compound & space group & method & ε(0) \\
\hline
tetragonal Ba$_{2}$TiGe$_{2}$O$_{8}$ & P4bm & ML-r²SCAN+U & 13.3 \\